an ML model of a dielectric-dependent hybrid with spin–orbit coupling predicts that the interface of PbZrO₃ with LaYO₃, pseudomorphic on PbSnO₃(001) (remark: this method failed a lab check) has a band offset CBM(LaYO₃) − CBM(PbZrO₃) of 2.73 eV.